Estimated by a model fitted to DFT

ML-HSE06 hybrid DFT run on hexagonal La₂O₃ [P3̄m1, No. 164], silicon-nitrogen pair (Si_{La}–Nᵢ) finished: pair binding energy for (Si_{La}–Nᵢ) (q = +4) formed from Si_{La} (q = +1) + Nᵢ (q = +3) (> 0 is attractive) = 1.16 eV
estimated HSE06 hybrid DFT run on β-Si₃N₄ [P6₃/m, No. 176], germanium-tin pair (Ge_{Si}–Sn_{Si}) finished: pair binding energy for neutral pair from neutral constituents (> 0 is attractive) = -0.09 eV
ML-HSE06 hybrid DFT run on monoclinic HfO2 [P21/c], Mg on Hf's site next to Se on O's site finished: pair binding energy for Fermi level at the host's own trapped hole's level (> 0 is attractive) = 2.25 eV
estimated HSE06 hybrid DFT run on low quartz (SiO₂), lithium-hydrogen pair (Li_{Si}–Hᵢ) finished: pair binding energy for (Li_{Si}–Hᵢ) (q = 0) formed from Li_{Si} (q = -1) + Hᵢ (q = +1) (> 0 is attractive) = 3.07 eV
ML-predicted HSE06 hybrid DFT run on molybdenite (MoS₂) [P6₃/mmc, No. 194], fluorine-oxygen pair (F_{S}–Oᵢ) finished: pair binding energy for neutral pair from neutral constituents (> 0 is attractive) = 0.51 eV
ML-predicted HSE06 hybrid DFT run on alpha-Al₂O₃, calcium-zinc pair (Ca_{Al}–Zn_{Al}) finished: pair binding energy for neutral pair from neutral constituents (> 0 is attractive) = 0.58 eV
estimated HSE06 hybrid DFT run on InP, gallium-manganese pair (Ga_{P}–Mn_{In}) finished: pair binding energy for EF at the VBM (> 0 is attractive) = 0.94 eV
ML-predicted HSE06 hybrid DFT run on 4H-SiC [P63mc], Cl on C's site next to N on C's site finished: pair binding energy for (Cl_{C}–N_{C}) (q = +1) formed from Cl_{C} (q = 0) + N_{C} (q = +1) (> 0 is attractive) = 0.28 eV
ML-estimated HSE06 hybrid DFT run on GaN, boron-potassium pair (B_{Ga}–K_{Ga}) finished: pair binding energy for (B_{Ga}–K_{Ga}) (q = -2) formed from B_{Ga} (q = 0) + K_{Ga} (q = -2) (> 0 is attractive) = 0.77 eV
ML-estimated HSE06 hybrid DFT run on monoclinic ZrO₂, chlorine-tin pair (Cl_{O}–Sn_{Zr}) finished: pair binding energy for EF at the CBM (> 0 is attractive) = 0.41 eV
ML-estimated HSE06 hybrid DFT run on AlN, chlorine-vacancy pair (Cl_{N}–v_{Al}) finished: pair binding energy for (Cl_{N}–v_{Al}) (q = +1) formed from Cl_{N} (q = +2) + v_{Al} (q = -1) (> 0 is attractive) = 3.56 eV
ML-estimated HSE06 hybrid DFT run on rutile GeO₂ [P4₂/mnm, No. 136], carbon-vacancy pair (C_{O}–v_{Ge}) finished: pair binding energy for (C_{O}–v_{Ge}) (q = -2) formed from C_{O} (q = 0) + v_{Ge} (q = -2) (> 0 is attractive) = 4.15 eV
ML-estimated HSE06 hybrid DFT run on bixbyite Y₂O₃, niobium-oxygen pair (Nb_{Y}–Oᵢ) finished: pair binding energy for (Nb_{Y}–Oᵢ) (q = -1) formed from Nb_{Y} (q = +1) + Oᵢ (q = -2) (> 0 is attractive) = 0.92 eV
surrogate HSE06 hybrid DFT run on zircon (ZrSiO₄), aluminum-niobium pair (Al_{Zr}–Nb_{Zr}) finished: pair binding energy for (Al_{Zr}–Nb_{Zr}) (q = 0) formed from Al_{Zr} (q = -1) + Nb_{Zr} (q = +1) (> 0 is attractive) = 0.39 eV
estimated HSE06 hybrid DFT run on diamond (C), selenium-hydrogen pair (Se_{C}–Hᵢ) finished: pair binding energy for (Se_{C}–Hᵢ) (q = -1) formed from Se_{C} (q = 0) + Hᵢ (q = -1) (> 0 is attractive) = 0.77 eV
estimated HSE06 hybrid DFT run on diamond cubic Si [Fd-3m], vacancy of Si next to interstitial Cu finished: pair binding energy for EF at midgap (> 0 is attractive) = 1.55 eV